Fe$_{5}$V$_{4}$Sc (F$\bar{4}$3m, cubic)
functional: ML-r²SCAN
plasma frequency: 3.48 eV

rhombohedral PdCoO$_{2}$ (01$\bar{1}$2)/rhombohedral GeSb$_{2}$Te$_{4}$ (0001) Schottky contact
functional: ML-r2SCAN+rVV10 with HSE06 band edges
remark: this method failed a lab check
electron barrier: 0.04 eV

Ti$_{24}$W$_{32}$C$_{39}$ (R$\bar{3}$m, rhombohedral)
functional: ML-r²SCAN
predicted band gap: 0.00 eV

La$_{3}$Zn$_{3}$Ga$_{2}$ (Cmcm, orthorhombic)
functional: ML-GGA-PBEsol
predicted band gap: 0.00 eV

La$_{2}$GdSnSbO$_{9}$ (Imma, orthorhombic)
functional: ML-r²SCAN
mean electron mass: 0.47 electron masses

hexagonal ZnO (10$\bar{1}$0) deposited on tetragonal CaCrO$_{4}$ (100)
functional: ML-r2SCAN+rVV10
remark: this method failed a lab check
work of separation: 0.74 J/m²

La6PtSe3S2 (P-3)
functional: ML-r2SCAN+rVV10
predicted band gap: 0.00 eV

amorphous Sb11Ga9Se55Te25
functional: ML-r2SCAN+D3
remark: a learned potential made the glass
predicted gap without tail states: 1.05 eV